Estimates from a network trained on simulations

Q: What does ML-r²SCAN+rVV10 with HSE06 band edges give for I41/a BaWO4(001) on Cmc21 HfGeTe4(010)?
A: The VBM of the film relative to the substrate is -3.3 eV.

Q: What does ML-r²SCAN+rVV10 with HSE06 band edges give for the Zr₃N₄(101)/MgGeN₂(100) heterojunction?
A: The VBM of the film relative to the substrate is 0.9 eV.

Q: What does ML-r²SCAN+rVV10 with HSE06 band edges give for I4/mmm Ba2HfS4(001) on R-3m CsICl2(01-12)?
A: The VBM of the film relative to the substrate is 1.6 eV.

Task: estimate the ML-r²SCAN+rVV10 with HSE06 band edges result for Pnma CuSbS2(001) on Imma Zn2SnO4(100) [spinel (110)].
Answer: VBM of the film relative to the substrate 1.8 eV